Estimates, from a fitted model

For each compound: ML-estimated formation enthalpy [eV/atom]; ML-estimated average atomic volume [Å³]; ML-estimated modulus of compression [GPa]
NaPO2F2 = -2.72 13.8 21
TiNi2 = -0.37 12.4 180
Ta2Si2O9 = -3.14 12.3 160
Cr1 O4 Sn1 = -2.00 10.8 210
Ca1 Ni1 = -0.10 22 49
ScV = 0.00 18.8 90
Pb1 W4 = 0.28 17.1 220
CrFeO4 (C2/m) = -1.72 12.3 77